# Learned estimates of DFT results

Task: estimate the ML-r2SCAN result for Be$_{6}$Zn$_{3}$CuAg$_{2}$Ru$_{2}$ (P$\bar{3}$).
Answer: unscreened plasma frequency 4.79 eV